The following values are all machine-learning estimates of the named functional's results, rather than calculations or measurements. Some random noise has been added.

In this work, the binding energy (drop in energy from two distant neutral defects to one neutral pair) for the 1NN complex of F at an interstitial site with one As atom in place of a host Si atom in 3C-SiC at the estimated HSE06 level is about 2.6 eV.
Estimated r2SCAN predicts the best-site segregation energy (interface minus semiconductor interior) for ZrSi on Ge(110) with a single S interstitial at the interface (remark: an idealized interface) to be about -2.4 eV.
Result for Ta(110)/LiYF4(101) (scheelite structure) with N at a dose of 4.4e14 cm^-2 between film and substrate (remark: not checked against measurements), estimated r2SCAN level, relaxed adhesion energy (work per area to split the interface, minimized over which surface keeps the impurity): 0.9 J/m2.
For the association energy (energy released on pairing, with all species neutral) of C occupying one Mg site immediately neighbouring substitutional Au on the Mg site in MgO (Fm-3m), estimated HSE06 yields 5.1 eV.
Turning to an interstitial Sc atom sitting between the Ag film and the Si(110) surface (remark: an idealized interface), the estimated r2SCAN segregation energy (best interface site versus semiconductor bulk, negative values favour pile-up) amounts to about -2.0 eV.
Estimated r2SCAN work of separation (relaxed separated slabs minus the joined interface, per unit area, with the impurity on its preferred side) for TiSi2(111) (C54 structure) covered first with 9.6e14 N atoms per square centimetre and then with Al3Sc(111) (remark: not checked against measurements): 1.2 J/m2.
The binding energy (energy released when two neutral defects form a neutral pair) that estimated HSE06 assigns to the F_O substitutional defect immediately neighbouring the Pd interstitial in Hf0.5Zr0.5O2 in hafnia's polar orthorhombic form, with Hf and Zr in alternate (001) planes is about 0.36 eV.
The relaxed work of separation that estimated r2SCAN+rVV10 assigns to Cr(110) on rock salt-type KCl(110) with H at 1/4 monolayer coverage where the two meet (remark: this method failed a lab check: a work of adhesion's change between two substrates) is 0.5 J/m².
With the estimated HSE06 functional, the defect-defect binding energy for a complex of the Fe_i defect and the Cl_i defect at nearest-neighbour separation in BAs (F-43m) (remark: all defects neutral) works out to 0.9 eV.
Estimated HSE06 | Si with the Ge_Si substitutional defect sitting right next to a single Cl atom replacing Si | defect binding energy (pair and separate parts all uncharged, positive means bound) | about 0.71 eV
The estimated HSE06 data give the neutral complex binding energy for an extra S atom between lattice sites and Sb substituting for Ge on neighbouring sites in germanium as about 0.4 eV.
At the estimated r2SCAN+rVV10 level, the work of separation after relaxation for an overlayer of NiAl(110) on rock salt-type TaN(110) with O impurities at 7.3e14 cm⁻² at the buried interface (remark: this method has passed no lab check, and failed one on pairs that react) is 1.0 J/m².
For the S-on-Ge substitution sitting between the TaGe2 (CrSi2 type) film and the Ge(111) surface (remark: an idealized interface), we find the estimated r2SCAN segregation energy (best interface site versus semiconductor bulk, negative values favour pile-up) to be -2.8 eV.
For the relaxed film-substrate work of separation for VB(101) (CrB structure) coated with TiN(001), with Cl at 1/2 monolayer coverage at the boundary (remark: not checked against measurements), the estimated r2SCAN value is 0.82 J/m².
For zinc-blende GaSb with a single As atom replacing Sb sitting right next to the Na-on-Ga substitution, estimated HSE06 gives the complex binding energy (sum of the two neutral formation energies minus that of the neutral pair) as 0.2 eV.
